Predictions of a model fitted to DFT for known or invented materials

Q: What does ML-r2SCAN+rVV10, averaged at 300 K give for Ga3BO6 (No. 33)?
A: The average hole effective mass is 8.5 m_0.

Task: estimate the ML-r2SCAN+U+rVV10 result for VTl2KCl5 (No. 71).
Answer: hole mass 14.8 m_0

Task: estimate the ML-r2SCAN result for AlHgRbSe3 (No. 14).
Answer: hole mass 1.76 m_0

Q: What does ML-r2SCAN+rVV10 give for C14H12N2O3S (No. 2)?
A: The hole mass is 9.1 m_0.

Task: estimate the ML-r2SCAN result for RbNaTeF6 (No. 163).
Answer: hole mass 18.5 m_0

Task: estimate the ML-r2SCAN+U result for Co2(VO4)Cl (P21/m).
Answer: hole mass 5.1 m_0

Q: What does ML-r2SCAN give for IrInBa2O6 (No. 14)?
A: The hole mass is 5.4 m_0.

Task: estimate the ML-r2SCAN+U result for Ca2FeAl2Ge3O13H (No. 160).
Answer: hole mass 7.7 m_0

Q: What does ML-r2SCAN give for Sc5NaS8 (No. 216)?
A: The hole mass is 1.85 m_0.

Q: What does ML-r2SCAN give for LiBC2O6 (No. 5)?
A: The hole mass is 6.7 m_0.

Task: estimate the ML-r2SCAN+rVV10 result for Ba2OI2 (No. 72).
Answer: hole mass 2.02 m_0

Task: estimate the ML-r2SCAN+rVV10 result for CdBaK2GeSb (No. 14).
Answer: hole mass 1.19 m_0